Estimates, from a fitted model

Columns: ML-estimated a lattice parameter [angstroms]; ML-estimated Debye temperature [K]; ML-estimated bulk modulus [GPa]
Sm2CrSbS7 (Fd-3m): 10.04 280 70
Ag2MnGaH7 (P3121): 7.74 250 34.6
Si2Bi4S3O7 (I41/amd): 7.44 290 70
PbMnMoO6 (P312): 5.226 320 83
SrFCl0.16Br0.84 (P4/nmm): 4.439 260 51
Cu2ZnBa0.85Si0.15S4 (I-42m): 6.194 300 69
pyrochlore Tm2Ru2O7: 10.44 460 199
LaCoMg (P-62m): 7.53 210 45.2
Mn2.8Zn0.2NiN0.87 (Pm-3m): 3.916 430 139
Tb2Se6Si4Au (R-3m): 7.77 240 52
Yb6TeO12 (R-3): 9.45 400 164
NbRuGe (P-62m): 6.62 330 216
Cr4Ti5 (I4/m): 7.46 440 137
PrCoBi (F-43m): 6.86 200 74
LuAlRu (P-62m): 6.95 260 127
Ca2Cu3(SO)2 (I4/mmm): 3.799 330 79
Cs2Si0.85Cr0.15F6 (Fm-3m): 10.30 180 18.1
Cr2ZrO (P63/mmc): 3.843 450 158
Ce2Co2SeS7 (P-421m): 7.72 320 67
SrPd2Sn2 (P4/nmm): 4.625 190 76
Zr3Al2N (I4/mmm): 5.152 450 146
CsRhC2 (P42/mmc): 4.972 190 34.8
LiHfS2 (P-3m1): 3.784 320 71
Tl3Ga2N (P4132): 6.66 130 45.6
Li4NF (R-3m): 3.557 720 53
Nb5N3 (I4/mcm): 5.382 490 276
BiRuV (F-43m): 6.254 240 127
BaLi2CuH3O3 (R-3): 7.16 380 46.7
LuMn2Ga2 (I4/mmm): 4.627 300 88
SrRu0.79Mn0.21O3 (I4/mcm): 5.490 410 161
Na4Nb8SiP4O34 (P-4m2): 7.61 470 79
Cs0.75K0.25N3 (I4/mcm): 6.95 200 17.8